Estimates from a network trained on simulations for real and hypothetical materials.

## R-3 Ba2BiSbO6(01-12) on Fm-3m PbSe(100)
ML-r2SCAN+rVV10 results
remark: this method failed a lab check
ideal work of separation: 0.59 J/m2

## Bi₂STe₂ (space group R-3m), interstitial Bi diffusion, ion charge: 3, path: the easiest
ML-r2SCAN+rVV10 on a learned potential's paths results
migration barrier: 1.15 eV

## amorphous W81Te10Ge9 oxide
ML-r2SCAN+rVV10 results
remark: a learned potential made the glass
modulus of elasticity in tension: 39.6 GPa

## Am₂AtO₂ (space group P4/nmm)
ML-DFT (r2SCAN) results
plasma frequency: 0.73 eV

## (212)-oriented Al₂SiZn surface (space group P4/mmm)
ML-r2SCAN+rVV10 results
E_vac − EF: 4.26 eV

## crystalline ScTiC2 on amorphous ZrO2
ML-DFT (r2SCAN) results
remark: a learned potential made the glass
work of separation W_sep without relaxation: 4.30 J/m2

## MgNiPt₆ (space group C2/m)
ML-DFT (r2SCAN) results
bulk modulus B0: 227 GPa

## (001)-oriented ordered Zn₀.₆Cd₀.₄Te₀.₆S₀.₄ surface (space group P-1)
ML-r2SCAN+rVV10 results
VBM depth below vacuum: 5.66 eV

## amorphous Pb60La21Hf10Bi9 oxide
ML-DFT (r2SCAN) results
remark: a learned potential made the glass
low-frequency dielectric constant: 20.5

## Au₂O₃Rb₈ (space group C2/m)
ML-r2SCAN+rVV10 results
hole effective mass: 7.8 m₀

## In0.5Al0.5P/Si0.15625Ge0.84375 on Si0.75Ge0.25(001)
ML-HSE06 with spin–orbit coupling results
remark: this method failed a lab check
valence band lineup (In₀.₅Al₀.₅P measured from Si₀.₁₅₆₂₅Ge₀.₈₄₃₇₅): -1.16 eV

## BeCdP₄Sn₂ (space group I-42m)
ML-r2SCAN and r2SCAN+rVV10 results
electronic dielectric constant: 10.5